formula & symmetry & case & theory & remark & result \\
\hline
C15H16N2O4(1 1 0) slab & #2 & - & ML-r²SCAN+rVV10 & - & IP 5.4 eV \\
Sr2CaO3 & P-3m1 & Li on Ca's site & ML-hybrid DFT (HSE06) & further charges may be stable & charge-state transition level (-/0) referenced to the VBM 0.7 eV \\
ordered Hf0.5Ti0.5O2 & #18 & interstitial Li (Li(i)) & an ML model of the study of a defect (r²SCAN, against HSE06's band edges, with one trapped carrier's self-interaction removed) & further charges may be stable & defect formation energy E_f (E_F at midgap, most favorable chemical potentials) -1.0 eV \\
Cr2 O6 Zr1 & #58 & - & ML-r²SCAN+U & - & m_h* 2.9 m_0 \\
Mg1 O6 Sb2 & #162 & temperature: 300 & ML-DFT (r2SCAN) & - & r2SCAN-BTE orientationally averaged lattice thermal conductivity at 300 K in the isotopically pure limit 13 W m-1 K-1 \\
Cd8Zn23MnTe32 & P-42m & - & ML-DFT (PBEsol) & - & estimated band gap 0.9 eV \\
Hf & #194 & dilute limit of Mo doping & ML-DFT (r2SCAN) & - & solution energy E_sol (elemental solute reference) 1.2 eV \\
Sr2RhMg & Imma & - & ML-DFT (r2SCAN) & - & bulk modulus B 28 GPa \\